At the ML-r²SCAN level, Sb₂Ni₂O₇ (Fd3̄m, no. 227) shows a bulk modulus of 201 GPa.
According to an ML model of the study of adsorption in HSE06 (starting from r2SCAN's structures), the (123̄2) face of La₃PrSn₄O₁₄ (R3̄m, no. 166) has an adsorption energy E_ads of HCOO calculated with the HSE06 hybrid functional of -1.31 eV.
According to ML-r²SCAN, Cl and O on each other's sites in Dy(SeO3)Cl (Pnma) (charge: 0) has a site-exchange energy for two neighboring atoms of 3.02 eV.
According to ML-r2SCAN with HSE06 band edges, Sc on the Zn site (Sc_Zn) in ordered ZnSe₀.₈S₀.₂ (R3m, no. 160) (in the growth that favours it most) (remark: further charges may be stable) has an energy of defect formation with the Fermi level at the gap centre of 0.67 eV.